Calculated results with some random noise added

A substitutional Au dopant paired with a substitutional B dopant in Si was studied in approximate HSE, where its binding energy of the complex for (Au_Si-B_Si)^{0} formed from Au_Si^{+} + B_Si^{-} (isolated defects minus complex) equals 0.66 eV.
Within approximate HSE, P at the Si position paired with Sn at the Si position in low quartz (SiO2) is found to have a binding energy of the complex for (P_Si-Sn_Si)^{0} formed from P_Si^{+} + Sn_Si^{-} (isolated defects minus complex) of 1.3 eV.
Hf on In's site next to a vacancy of Zn in InGaZnO4 (space group P2/m) (an ordered alloy) was studied in approximate HSE (remark: the host may rearrange around Hf_In–v_Zn(+2); a lower state of Hf_In–v_Zn(+2) may be missing; the host may rearrange around v_Zn(+1); a lower state of v_Zn(+1) may be missing), where its binding energy of the complex for (Hf_In-V_Zn)^{2+} formed from Hf_In^{+} + V_Zn^{+} (isolated defects minus complex) equals -0.69 eV.
Within approximate HSE, Ba on Hf's site next to C on O's site in monoclinic HfO2 (space group P21/c) is found to have a binding energy of the complex for (Ba_Hf-C_O)^{4-} formed from Ba_Hf^{2-} + C_O^{2-} (isolated defects minus complex) of -1.76 eV.
B on Si's site next to Mg on Si's site in β-Si3N4 (space group P63/m) was studied in approximate HSE, where its binding energy of the complex for (B_Si-Mg_Si)^{3-} formed from B_Si^{-} + Mg_Si^{2-} (isolated defects minus complex) equals -0.72 eV.
Si on Al's site next to a vacancy of Al in alpha-Al2O3 (space group R-3c) was studied in approximate HSE (remark: Si_Al–v_Al can rearrange into a lower defect; v_Al can rearrange into a lower defect), where its binding energy of the complex for (Si_Al-V_Al)^{2-} formed from Si_Al^{+} + V_Al^{3-} (isolated defects minus complex) equals 1.89 eV.
Within approximate HSE, Y at the Zr position paired with an O vacancy in HfZrO4 (hafnium zirconium oxide) (space group Pc) (ordered alloy phase) is found to have a binding energy of the complex for (Y_Zr-V_O)^{+} formed from Y_Zr^{-} + V_O^{2+} (isolated defects minus complex) of 1.05 eV.
Within approximate HSE, C at the O position paired with Fe at the Ga position in monoclinic Ga2O3 is found to have a binding energy of the complex for (C_O-Fe_Ga)^{3+} formed from C_O^{3+} + Fe_Ga^{0} (isolated defects minus complex) of 0.67 eV.
Within approximate HSE, Mo at the In position paired with a F interstitial defect in c-In2O3 (remark: F_i can rearrange into a lower defect) is found to have a binding energy of the complex for (Mo_In-F_i)^{+} formed from Mo_In^{2+} + F_i^{-} (isolated defects minus complex) of 0.88 eV.
B at the Ga position paired with S at the N position in GaN (gallium nitride) was studied in approximate HSE, where its binding energy of the complex for (B_Ga-S_N)^{+} formed from B_Ga^{0} + S_N^{+} (isolated defects minus complex) equals 0.91 eV.
Si at the Zr position paired with a H interstitial defect in monoclinic ZrO2 (space group P2_1/c) was studied in approximate HSE, where its binding energy of the complex for Fermi level at the host's own trapped hole's level (isolated defects minus complex) equals 0.26 eV.
Within approximate HSE, O at the C position paired with an O interstitial defect in 4H-SiC (space group P6_3mc) is found to have a binding energy of the complex for Fermi energy at mid-gap (isolated defects minus complex) of 3.95 eV.
Within approximate HSE, In on Ga's site next to Se on As's site in zinc-blende GaAs (space group F-43m) is found to have a binding energy of the complex for Fermi energy at the conduction band edge (isolated defects minus complex) of 0.46 eV.
A lattice vacancy paired with a lattice vacancy in Ge was studied in approximate HSE, where its binding energy of the complex for (V_Ge-V_Ge)^{2-} formed from V_Ge^{-} + V_Ge^{-} (isolated defects minus complex) equals 1.25 eV.
A Hf vacancy paired with an O vacancy in hafnon (HfSiO4) was studied in approximate HSE (remark: v_Hf(-4) may not be converged), where its binding energy of the complex for (V_Hf-V_O)^{3-} formed from V_Hf^{4-} + V_O^{+} (isolated defects minus complex) equals 2.59 eV.
Within approximate HSE, Al at the Si position paired with a H interstitial defect in ZrSiO4 (space group I4_1/amd) is found to have a binding energy of the complex for neutral pair from neutral constituents (isolated defects minus complex) of 5.57 eV.